Estimates for ideal, clean interfaces

Crystal  Functional  Remark  Work of separation per unit area [J/m2]
Nb4O5(100) (P42/nmc)/MoTe2(001) (P21/m) stack  estimated r²SCAN+rVV10  -  1.1
LaAlO3(11-20) (R-3c)/K2S(110) (Fm-3m) stack  estimated r²SCAN+rVV10  -  0.8
C2/m CuAl(10-1) on Pm-3m ScPd3(100)  estimated r²SCAN+rVV10  -  3.8
TaSi2(10-10) (P6422)/ZnAl2O4(110) (Fd-3m) stack  estimated r²SCAN+rVV10  this method failed a lab check: work of separation  2